Estimates, from a fitted model

Columns: ML-estimated thermal conductivity [W/(m K)]; ML-estimated volume per atom [Å³]; ML-estimated formation enthalpy [eV/atom]
SnCuS2 = 1.46, 21, -0.46
AgSbO2 (Fm-3m) = 1.31, 16.0, -1.0
Mn0.02Cu0.01Mo0.99Se2 = 23.3, 20, -0.77
Bi2CaMg = 19.3, 30, -0.63
Na9SbTe6 (I4/mcm) = 0.66, 31, -0.9
BrO7Sb5 (P2_1/c, no. 14) = 1.42, 18.4, -1.4
F6GdK2Na = 1.82, 16.6, -3.6
CrSe3Sn = 1.64, 23, -0.57